Output of a DFT surrogate for known or invented materials:

We ran ML-r2SCAN meta-GGA on Ge5Ni2Sr5 [C2/m] and found that its imaginary part of the interband dielectric function at 1 eV is 21.3. We ran ML-r2SCAN meta-GGA on Hf3Sc3Ta4Mo2 [P3c1] and found that its imaginary part of the interband dielectric function at 1 eV is 45.5. We ran ML-r2SCAN meta-GGA on Ba3Ni12Pd5V3 [Pm] and found that its imaginary part of the interband dielectric function at 1 eV is 43.6. When GaNPY2Zr2 [Cmcm] is calculated with ML-r2SCAN meta-GGA, the imaginary part of the interband dielectric function at 1 eV is 22.0. When HfNi3Fe2 [P42/ncm] is calculated with ML-r2SCAN meta-GGA, the imaginary part of the interband dielectric function at 1 eV is 41.4. We ran ML-r2SCAN meta-GGA on TaV9Ag2MoPd [C2/m] and found that its imaginary part of the interband dielectric function at 1 eV is 58. We ran ML-r2SCAN meta-GGA on AgCu2Sn [P2_1/m] and found that its imaginary part of the interband dielectric function at 1 eV is 33.4. We ran ML-r2SCAN meta-GGA on MgAlBiAsPd4 [P-42m] and found that its imaginary part of the interband dielectric function at 1 eV is 34.4. We ran ML-r2SCAN meta-GGA on BaY2Zr2Zn10Cu2 [I4/mmm] and found that its imaginary part of the interband dielectric function at 1 eV is 36.1. When AgGe3Sb6Si2Sn8 [C222] is calculated with ML-r2SCAN meta-GGA, the imaginary part of the interband dielectric function at 1 eV is 16.6. When Se2TaV [P6_3mc] is calculated with ML-r2SCAN meta-GGA, the imaginary part of the interband dielectric function at 1 eV is 22.5. When CoIr7O48Sr24 [P-1] is calculated with ML-r2SCAN meta-GGA, the imaginary part of the interband dielectric function at 1 eV is 1.61. We ran ML-r2SCAN meta-GGA on BCo7Fe3Ge7La21 [P2_1/m] and found that its imaginary part of the interband dielectric function at 1 eV is 30.0. When RuSe6Ti2 [Ia-3] is calculated with ML-r2SCAN meta-GGA, the imaginary part of the interband dielectric function at 1 eV is 12.3. When Sc3HgB5 [P-3m1] is calculated with ML-r2SCAN meta-GGA, the imaginary part of the interband dielectric function at 1 eV is 22.8. We ran ML-r2SCAN meta-GGA on Cu4S2ScZn [P-3m1] and found that its imaginary part of the interband dielectric function at 1 eV is 14.5. When Al2AgSn [P4/mmm] is calculated with ML-r2SCAN meta-GGA, the imaginary part of the interband dielectric function at 1 eV is 54.0. We ran ML-r2SCAN meta-GGA on BaIn2Mg22Y9Zn [Ibam] and found that its imaginary part of the interband dielectric function at 1 eV is 43.1. When BaSc4In5 [P4/mmm] is calculated with ML-r2SCAN meta-GGA, the imaginary part of the interband dielectric function at 1 eV is 35.7. When BiCr8S4 [I4/m] is calculated with ML-r2SCAN meta-GGA, the imaginary part of the interband dielectric function at 1 eV is 21.9. When Au2Ga2In3 [Immm] is calculated with ML-r2SCAN meta-GGA, the imaginary part of the interband dielectric function at 1 eV is 55.6. When CaF6In [R-3m] is calculated with ML-r2SCAN meta-GGA, the imaginary part of the interband dielectric function at 1 eV is 1.19. We ran ML-r2SCAN meta-GGA on AgPtZn2 [Cmmm] and found that its imaginary part of the interband dielectric function at 1 eV is 25.3. We ran ML-r2SCAN meta-GGA on C2InMo4 [Cmcm] and found that its imaginary part of the interband dielectric function at 1 eV is 41.9.